Surrogate-model predictions

monoclinic HfO2 [P21/c], Lu on Hf's site next to interstitial Fe
functional: ML-predicted HSE06
binding energy of the complex ((Lu_Hf-Fe_i)^• from Lu_Hf′ + Fe_i^••, positive if bound): 0.69 eV